Machine-learning estimates, not calculations

Fm-3m Rh(110) on Fm-3m Ca(100) was studied in surrogate r2SCAN+rVV10, where its ideal work of separation equals 3.4 J/m2.
Within surrogate r2SCAN+rVV10, Fd-3m LaNi2(110) on Pmmn RuB2(100) is found to have an ideal work of separation of 3.85 J/m2.
MoSi₂(110) on GaSb(111)A was studied in surrogate r2SCAN+rVV10 (remark: this method failed a lab check: work of separation), where its ideal work of separation equals 1.63 J/m2.
Fm-3m GeTe(110) on Fm-3m KI(110) was studied in surrogate r2SCAN+rVV10, where its ideal work of separation equals 0.26 J/m2.
Within surrogate r2SCAN+rVV10, P-421c Pd4Se(001) on I-42d ZnGeAs2(100) (remark: this method failed a lab check: work of separation) is found to have an ideal work of separation of 2.53 J/m2.
ZnCr₂O₄(100) on RuSe₂(100) was studied in surrogate r2SCAN+rVV10, where its ideal work of separation equals 1.71 J/m2.
Within surrogate r2SCAN+rVV10, Co₂B(101) on CaF₂(110) (remark: this method failed a lab check: work of separation) is found to have an ideal work of separation of 1.06 J/m2.
Within surrogate r2SCAN+rVV10, P6/mmm Li3N(11-20) on I4/mmm Bi2O2Se(101) is found to have an ideal work of separation of 1.81 J/m2.
AlB2-type YSi₂(11-20) on Ag₂BaSnS₄(100) was studied in surrogate r2SCAN+rVV10 (remark: this method failed a lab check: work of separation), where its ideal work of separation equals 0.99 J/m2.
Within surrogate r2SCAN+rVV10, AuZn(100) on CuCl(110) (remark: this method failed a lab check: work of separation) is found to have an ideal work of separation of 1.28 J/m2.
TaC(100) on Ti₂N(210) was studied in surrogate r2SCAN+rVV10, where its ideal work of separation equals 3.35 J/m2.
Within surrogate r2SCAN+rVV10, Pm-3m Ti3AlC(111) on P63/mmc Cd(0001) is found to have an ideal work of separation of 2.44 J/m2.
P-6m2 NbN(10-10) on Fm-3m LaTe(100) was studied in surrogate r2SCAN+rVV10, where its ideal work of separation equals 1.98 J/m2.
Within surrogate r2SCAN+rVV10, MoSe₂(0001) on SrGd₂O₄(100) is found to have an ideal work of separation of 0.44 J/m2.
Within surrogate r2SCAN+rVV10, the B-terminated YB₂(0001) (aluminium diboride type)/TiN(001) interface (remark: this method has passed no lab check, and failed one on pairs that react) is found to have an ideal work of separation of 3.31 J/m2.
Nb₃Te(100) on Ca₂PI(0001) was studied in surrogate r2SCAN+rVV10 (remark: this method failed a lab check: work of separation), where its ideal work of separation equals 0.42 J/m2.
Within surrogate r2SCAN+rVV10, PaAs₂(001) on NbIr(101) is found to have an ideal work of separation of 2.91 J/m2.
Within surrogate r2SCAN+rVV10, LaPb₃(111) on SrMg(111) is found to have an ideal work of separation of 1.32 J/m2.
Within surrogate r2SCAN+rVV10, Nb₃B₂(111) on Ru(0001) is found to have an ideal work of separation of 5.18 J/m2.
InN(0001)A on BaNiF₆(11-20) was studied in surrogate r2SCAN+rVV10, where its ideal work of separation equals 2.28 J/m2.
F-43m ZnTe(110) on P-4m2 CdZnTe2(112) [zincblende (110)] was studied in surrogate r2SCAN+rVV10, where its ideal work of separation equals 0.85 J/m2.
Ba(110) on Ta2O5(111) (B-type pentoxide structure) was studied in surrogate r2SCAN+rVV10 (remark: this method failed a lab check: a work of adhesion's change between two substrates), where its ideal work of separation equals 1.55 J/m2.
Within surrogate r2SCAN+rVV10, TiTc(100) on PdHg(101) is found to have an ideal work of separation of 2.89 J/m2.
Within surrogate r2SCAN+rVV10, Pm-3m YAg(110) on Pm-3m NiAl(110) is found to have an ideal work of separation of 2.6 J/m2.
Within surrogate r2SCAN+rVV10, Ni(100) on ZnTiO₃(0001) (remark: this method failed a lab check: work of separation) is found to have an ideal work of separation of 1.23 J/m2.
Nb₂B₃(010) on YPO₄(100) was studied in surrogate r2SCAN+rVV10 (remark: this method failed a lab check: work of separation), where its ideal work of separation equals 1.34 J/m2.
Within surrogate r2SCAN+rVV10, Ga(010) on Y-ended YB2(11−21) (aluminium diboride structure) (remark: this method has passed no lab check, and failed one on pairs that react) is found to have an ideal work of separation of 2.22 J/m2.
Ag₂F(10-10) on TaO₂(100) was studied in surrogate r2SCAN+rVV10, where its ideal work of separation equals 1.41 J/m2.
Mo₂C(010) on GdAlO₃(110) was studied in surrogate r2SCAN+rVV10 (remark: this method failed a lab check: work of separation), where its ideal work of separation equals 2.32 J/m2.
Within surrogate r2SCAN+rVV10, Fm-3m TiN(100) on P42/mnm V8N(100) is found to have an ideal work of separation of 3.6 J/m2.
Within surrogate r2SCAN+rVV10, Pd₃Sn(100) on HfTe₃(001) is found to have an ideal work of separation of 1.77 J/m2.
Ge₂Sb₂Te₅(0001) on Cs₂PtCl₆(111) was studied in surrogate r2SCAN+rVV10, where its ideal work of separation equals 0.25 J/m2.